Estimates, from a fitted model

# ML-estimated volume per atom [Å³ per atom]
Na<sub>2</sub>Ni<sub>2</sub>Si<sub>8</sub>O<sub>19</sub> | 12.80
Mg<sub>3</sub>FeGe<sub>6</sub>Al<sub>8</sub> | 17.91
V3Cu2Se5Te18 (Pnma) | 28.3
Hg3AsO4F | 14.98
Zn3As4H20N2O20 | 9.90
CeMnS<sub>2</sub>O | 17.87
NaTiPO5 (Pna21) | 11.80
Sr3Sn2As4 (P21/c) | 29.0
Zr<sub>6</sub>Ge<sub>2</sub>W (P-62m, No. 189) | 20.1
Bi<sub>2</sub>Ga<sub>3.68</sub>Fe<sub>0.32</sub>O<sub>9</sub> | 12.97
BiOCl<sub>0.7</sub>I<sub>0.3</sub> | 20.7
AgAsInS3 | 22.6
SrLi2 | 33.1
Ta<sub>3</sub>GeS<sub>6</sub> (P6<sub>3</sub>22, No. 182) | 19.26
MgIn2Te2S2 | 28.9
PrBi<sub>5</sub>IO<sub>11</sub> | 16.53